NiLi$_2$O$_2$ (space group R-3m), at 300 kelvin
functional: ML-r²SCAN+U
lattice contribution to thermal conductivity in the isotopically pure limit: 20.1 W/mK

Ta$_2$Mg$_8$Th$_7$N$_{18}$ (space group C2/c)
functional: ML-r2SCAN meta-GGA
lattice contribution to the thermal conductivity at 300 K (directional average, single isotope per element, r2SCAN + BTE): 2.89 W/mK

Al$_{20}$MgTeSe$_{16}$O$_{16}$ (space group C2)
functional: ML-r²SCAN+rVV10
lattice contribution to the thermal conductivity at 300 K (directional average, single isotope per element, r2SCAN + BTE): 5.0 W/mK

Gd3Dy5O12 (space group I-43m), at 300 K
functional: ML-r2SCAN meta-GGA
lattice contribution to thermal conductivity in the isotopically pure limit: 4.6 W/mK

Zr$_5$CaO$_{11}$ (space group R-3m), at 300 kelvin
functional: ML-r2SCAN meta-GGA
lattice contribution to thermal conductivity in the isotopically pure limit: 4.8 W/mK

BiBaO$_2$Cl (space group Cmcm), at 300 kelvin
functional: ML-r2SCAN meta-GGA
lattice contribution to thermal conductivity in the isotopically pure limit: 3.3 W/mK

AlScSr$_2$S$_5$ (space group I4/mmm), at 300 kelvin
functional: ML-r²SCAN+rVV10
lattice contribution to thermal conductivity in the isotopically pure limit: 2.26 W/mK

SnBaAg$_2$S$_4$ (space group I-42m)
functional: ML-r2SCAN meta-GGA
lattice contribution to the thermal conductivity at 300 K (directional average, single isotope per element, r2SCAN + BTE): 0.74 W/mK

YB3O6 (space group C2/c), at 300 K
functional: ML-r2SCAN meta-GGA
lattice contribution to thermal conductivity in the isotopically pure limit: 6.0 W/mK

Cs6ZnAs2Se (space group R-3m)
functional: ML-r²SCAN+rVV10
lattice contribution to the thermal conductivity at 300 K (directional average, single isotope per element, r2SCAN + BTE): 0.43 W/mK

K8AgHgBi4 (space group C2), at 300 K
functional: ML-r2SCAN meta-GGA
lattice contribution to thermal conductivity in the isotopically pure limit: 0.36 W/mK

Sr$_3$Mg$_2$FeC$_6$O$_{18}$ (space group P-1), at 300 kelvin
functional: ML-r²SCAN+U
lattice contribution to thermal conductivity in the isotopically pure limit: 2.59 W/mK

SiTeS (space group P21/c), at 300 K
functional: ML-r²SCAN+rVV10
lattice contribution to thermal conductivity in the isotopically pure limit: 1.94 W/mK

CuHgZnBeAlTe5 (space group C2)
functional: ML-r²SCAN+rVV10
lattice contribution to the thermal conductivity at 300 K (directional average, single isotope per element, r2SCAN + BTE): 3.3 W/mK

Ta$_6$Fe$_3$O$_{11}$ (space group P-3m1), temperature: 300
functional: ML-r2SCAN meta-GGA
lattice contribution to the thermal conductivity at 300 K (directional average, single isotope per element, r2SCAN + BTE): 11.1 W/mK

DyCa$_2$NaF$_8$ (space group I4/mmm)
functional: ML-r2SCAN meta-GGA
lattice contribution to the thermal conductivity at 300 K (directional average, single isotope per element, r2SCAN + BTE): 3.9 W/mK

Ag$_6$NbTaTe$_4$O$_4$ (space group I4$_1$/amd), temperature: 300
functional: ML-r²SCAN+rVV10
lattice contribution to the thermal conductivity at 300 K (directional average, single isotope per element, r2SCAN + BTE): 0.82 W/mK

CdMgGe$_2$As$_4$ (space group I-4)
functional: ML-r2SCAN meta-GGA
lattice contribution to the thermal conductivity at 300 K (directional average, single isotope per element, r2SCAN + BTE): 8.8 W/mK

ThMg$_2$SiAs$_4$ (space group R3)
functional: ML-r2SCAN meta-GGA
lattice contribution to the thermal conductivity at 300 K (directional average, single isotope per element, r2SCAN + BTE): 3.04 W/mK

Fe$_3$Mg$_8$O$_{11}$ (space group Ama2), at 300 kelvin
functional: ML-r²SCAN+U
lattice contribution to thermal conductivity in the isotopically pure limit: 12.0 W/mK

Ir$_7$SnKBi$_4$Se$_{11}$ (space group R3), temperature: 300
functional: ML-r²SCAN+rVV10
lattice contribution to the thermal conductivity at 300 K (directional average, single isotope per element, r2SCAN + BTE): 1.38 W/mK

In$_6$Sb$_2$As$_3$P (space group P-1)
functional: ML-r²SCAN+rVV10
lattice contribution to the thermal conductivity at 300 K (directional average, single isotope per element, r2SCAN + BTE): 5.3 W/mK

Bi$_2$NaRbCs$_4$AsP$_3$ (space group Fdd2), at 300 kelvin
functional: ML-r²SCAN+rVV10
lattice contribution to thermal conductivity in the isotopically pure limit: 0.33 W/mK

Co$_7$MnLu$_7$O$_{16}$ (space group Immm), at 300 kelvin
functional: ML-r²SCAN+U
lattice contribution to thermal conductivity in the isotopically pure limit: 7.1 W/mK

KLa2PTe2 (space group P-3m1), T = 300 K
functional: ML-r²SCAN+rVV10
lattice contribution to thermal conductivity in the isotopically pure limit: 2.86 W/mK

AgCa$_2$SbSe$_4$ (space group P2/m), at 300 kelvin
functional: ML-r²SCAN+rVV10
lattice contribution to thermal conductivity in the isotopically pure limit: 1.04 W/mK

Bi$_2$Co$_2$TaSc (space group Pmn2$_1$), at 300 kelvin
functional: ML-r2SCAN meta-GGA
lattice contribution to thermal conductivity in the isotopically pure limit: 10.4 W/mK

LaH$_2$PO$_3$ (space group Pna2$_1$), at 300 kelvin
functional: ML-r2SCAN meta-GGA
lattice contribution to thermal conductivity in the isotopically pure limit: 2.10 W/mK

NpCaNa$_2$F$_8$ (space group I-4m2), at 300 kelvin
functional: ML-r2SCAN meta-GGA
lattice contribution to thermal conductivity in the isotopically pure limit: 2.02 W/mK

Si$_2$Ge (space group Fm-3), at 300 kelvin
functional: ML-r2SCAN meta-GGA
lattice contribution to thermal conductivity in the isotopically pure limit: 61 W/mK

ordered Mg$_{0.25}$Cd$_{0.75}$Te (space group P-42m), temperature: 300
functional: ML-r2SCAN meta-GGA
lattice contribution to the thermal conductivity at 300 K (directional average, single isotope per element, r2SCAN + BTE): 4.5 W/mK

Cd$_2$GeO$_5$ (space group Imm2)
functional: ML-r2SCAN meta-GGA
lattice contribution to the thermal conductivity at 300 K (directional average, single isotope per element, r2SCAN + BTE): 1.13 W/mK